Properties predicted by machine learning for possibly hypothetical materials (not first-principles results)

We ran ML-r2SCAN on Sc<sub>3</sub>NiSi<sub>2</sub> (No. 62) and found that its estimated band gap E<sub>g</sub> is 0.00 eV.
When amorphous In<sub>0.56</sub>Ga<sub>0.22</sub>Sn<sub>0.11</sub>Al<sub>0.11</sub>O<sub>1.555</sub> is calculated with ML-r2SCAN+rVV10 (remark: a learned potential made the glass), the Young's modulus E is 115 GPa.
We ran ML-HSE06 on a Cr<sub>Al</sub> center in Ca<sub>3</sub>Al<sub>2</sub>As<sub>4</sub> (No. 15) (remark: further charges may be stable) and found that its ε(0/-) − E<sub>v</sub> is 0.40 eV.
We ran ML-r2SCAN on a dilute Mo impurity in Zn (No. 194) and found that its enthalpy of solution from the pure element is 1.35 eV.
When the W<sub>2</sub>TcRu (11-20) surface (No. 152) is calculated with ML-r2SCAN, the γ<sub>surf</sub> is 3.11 J m-2.
We ran ML-r2SCAN with HSE06 band edges on a C<sub>O</sub> center in BeO (No. 186) (in the growth that favours it most) (remark: further charges may be stable) and found that its formation energy for E<sub>F</sub> in the middle of the band gap is 4.67 eV.
When amorphous SiO2/HfO2 with an oxide layer of 75% Na and 25% Y is calculated with ML-r2SCAN (remark: a learned potential made the glass; this method failed a lab check; the HfO2 is largely crystalline), the ΔV<sub>th</sub> is -1.359 V.
We ran ML-r2SCAN on amorphous Fe71P23Si6 (remark: a learned potential made the glass) and found that its gravimetric density is 6.87 g/cc.